Estimated by a model fitted to DFT

compound; functional; remark; result
I4/mmm VNi3(001) grown on Fm-3m Na2Se(111); surrogate r2SCAN+rVV10; this method failed a lab check: work of separation; work per unit area to separate the interface into two free surfaces 0.65 J/m²
Fm-3m HgPo(100) on Cmcm BaPd(010); surrogate r2SCAN+rVV10; -; work per unit area to separate the interface into two free surfaces 1.98 J/m²
P-6m2 WC(10-10) on P4/mmm MnIr(110); surrogate r2SCAN+rVV10; -; work per unit area to separate the interface into two free surfaces 4.49 J/m²
I4/mmm Pt2Si(101) grown on Cmcm ZrTe5(010); surrogate r2SCAN+rVV10; -; work per unit area to separate the interface into two free surfaces 0.89 J/m²
Pt(001)/ZnAl2O4(001); surrogate r2SCAN+rVV10; this method failed a lab check: a work of adhesion's change between two substrates; reversible work per unit area to separate the interface into two free surfaces 1.56 J/m²
P6/mmm AlB2(10-12) on Fm-3m Ag(110); surrogate r2SCAN+rVV10; -; work per unit area to separate the interface into two free surfaces 1.98 J/m²
Ag(111)/rutile-type GeO2(100); surrogate r2SCAN+rVV10; this method failed a lab check: a work of adhesion's change between two substrates; reversible work per unit area to separate the interface into two free surfaces 0.63 J/m²
Pm-3m YZn(100) grown on Fddd TiSi2(010); surrogate r2SCAN+rVV10; -; work per unit area to separate the interface into two free surfaces 2.91 J/m²
Fm-3m CoSi2(111) grown on Pmn2_1 Ag3PS4(010); surrogate r2SCAN+rVV10; this method failed a lab check: work of separation; work per unit area to separate the interface into two free surfaces 1.21 J/m²
Fm-3m TaN(100) grown on P-3m1 CaI2(0001); surrogate r2SCAN+rVV10; this method failed a lab check: work of separation; work per unit area to separate the interface into two free surfaces 0.33 J/m²
Fm-3m Al(111) on Cmcm YGe(010); surrogate r2SCAN+rVV10; -; work per unit area to separate the interface into two free surfaces 1.82 J/m²
I4/mmm Pt2Si(112) on P4/mmm TiAl(110); surrogate r2SCAN+rVV10; -; work per unit area to separate the interface into two free surfaces 3.6 J/m²
Pm-3m TiIr3(110) on P21/c LaTaO4(100); surrogate r2SCAN+rVV10; this method failed a lab check: work of separation; work per unit area to separate the interface into two free surfaces 1.97 J/m²
P6_3/mmc InGaO3(11-20) grown on P4/nmm SnO(001); surrogate r2SCAN+rVV10; -; work per unit area to separate the interface into two free surfaces 0.54 J/m²
Fm-3m Na2O(111) grown on R-3m SrCN2(11-20); surrogate r2SCAN+rVV10; -; work per unit area to separate the interface into two free surfaces 0.49 J/m²
Fm-3m PrH2(110) grown on P-3m1 MgBe2N2(10-11); surrogate r2SCAN+rVV10; this method failed a lab check: work of separation; work per unit area to separate the interface into two free surfaces 0.82 J/m²
P4/mbm YB4(100) grown on Pm-3m NbIr3(110); surrogate r2SCAN+rVV10; -; work per unit area to separate the interface into two free surfaces 4.36 J/m²
R-3m Sr3V2O8(01-12) on P4/nmm BiOF(001); surrogate r2SCAN+rVV10; -; work per unit area to separate the interface into two free surfaces 0.61 J/m²
P6_3/mmc Cr2AlC(0001) grown on Pnnm RuP2(001); surrogate r2SCAN+rVV10; this method failed a lab check: work of separation; work per unit area to separate the interface into two free surfaces 4.6 J/m²
P63/mmc Ti2AlC(0001) on P63/mcm Ta5N6(0001); surrogate r2SCAN+rVV10; -; work per unit area to separate the interface into two free surfaces 2.69 J/m²
Im-3m Na(100) grown on I4_1/amd BaCu2O2(112); surrogate r2SCAN+rVV10; this method failed a lab check: work of separation; work per unit area to separate the interface into two free surfaces 0.88 J/m²
Fd-3m NdPt2(110) on C2/c Pd5B2(100); surrogate r2SCAN+rVV10; -; work per unit area to separate the interface into two free surfaces 3.01 J/m²
P4/nmm BiOF(001) grown on I4/mmm Sr4P2O(101); surrogate r2SCAN+rVV10; -; work per unit area to separate the interface into two free surfaces 0.89 J/m²
P6_3/m Nb3Se4(10-10) grown on Fm-3m NdN(100); surrogate r2SCAN+rVV10; this method failed a lab check: work of separation; work per unit area to separate the interface into two free surfaces 1.18 J/m²
P6_3/mmc Cd(10-11) grown on P4/mmm PdHg(111); surrogate r2SCAN+rVV10; -; work per unit area to separate the interface into two free surfaces 2.41 J/m²
I-42d CuBSe2(101) on I-42m Cu2ZnGeS4(001); surrogate r2SCAN+rVV10; -; work per unit area to separate the interface into two free surfaces 0.76 J/m²
Fd-3m YPt2(110) grown on Pm-3n V3Ge(110); surrogate r2SCAN+rVV10; -; work per unit area to separate the interface into two free surfaces 4.6 J/m²
Pnma IrSi(011) grown on I4/mmm HfH2(101); surrogate r2SCAN+rVV10; -; work per unit area to separate the interface into two free surfaces 3.15 J/m²
Fm-3m CoSi2(111) grown on Fm-3m Ir(111); surrogate r2SCAN+rVV10; -; work per unit area to separate the interface into two free surfaces 4.51 J/m²
Im-3m Nb(111) grown on Pnma BaI2(001); surrogate r2SCAN+rVV10; this method failed a lab check: work of separation; work per unit area to separate the interface into two free surfaces 0.92 J/m²
Ti(0001) on W-ended WC(0001) (tungsten carbide structure); surrogate r2SCAN+rVV10; this method has passed no lab check, and failed one on pairs that react; reversible work per unit area to separate the interface into two free surfaces 5.27 J/m²
I4/mmm VNi3(001) grown on Fm-3m K2PtCl6(100); surrogate r2SCAN+rVV10; this method failed a lab check: work of separation; work per unit area to separate the interface into two free surfaces 0.72 J/m²